Machine-learning estimates, not calculations

Formula; Theory; Remark; Result
F-43m CdSe(100) on I4/mmm Ca4As2O(001); ML-predicted r2SCAN+rVV10; -; work of separation per unit area 0.93 J m-2
TiAl(101)/fluorite-type CdF2(110); ML-predicted r2SCAN+rVV10; this method failed a lab check: a work of adhesion's change between two substrates; interface separation energy 2.13 J m-2
Be(0001) on Li2O(111) (antifluorite structure); ML-predicted r2SCAN+rVV10; this method failed a lab check: a work of adhesion's change between two substrates; interface separation energy 0.63 J m-2
trigonal MgBe2N2(0001) on a hexagonal WSe2(0001) substrate; ML-predicted r2SCAN+rVV10; -; work of separation per unit area 0.35 J m-2
rhombohedral PtCoO2(01-12) on a tetragonal TlInSe2(211) substrate; ML-predicted r2SCAN+rVV10; this method failed a lab check: work of separation; work of separation per unit area 0.98 J m-2
I4/mmm NbPd3(001) on Fm-3m HgPo(110); ML-predicted r2SCAN+rVV10; -; work of separation per unit area 2.5 J m-2
hexagonal CoSn(10-10) on a cubic Si(111) substrate; ML-predicted r2SCAN+rVV10; this method failed a lab check: work of separation; work of separation per unit area 2.65 J m-2
Pm-3m ThRh3(100) on Pnma SrZrO3(010); ML-predicted r2SCAN+rVV10; this method failed a lab check: work of separation; work of separation per unit area 2.42 J m-2
hexagonal C(0001) on a hexagonal SrAgP(0001) substrate; ML-predicted r2SCAN+rVV10; this method failed a lab check: work of separation; work of separation per unit area 0.77 J m-2
Fm-3m Al(111) on R-3c CaCO3(0001); ML-predicted r2SCAN+rVV10; this method failed a lab check: work of separation; work of separation per unit area 0.5 J m-2
Al(111)/Ta-terminated 211 MAX-type Ta2AlC(0001); ML-predicted r2SCAN+rVV10; this method has passed no lab check, and failed one on pairs that react; interface separation energy 3.96 J m-2
rhombohedral MoS2(0001) on a monoclinic Bi2Se3O10(100) substrate; ML-predicted r2SCAN+rVV10; -; work of separation per unit area 0.22 J m-2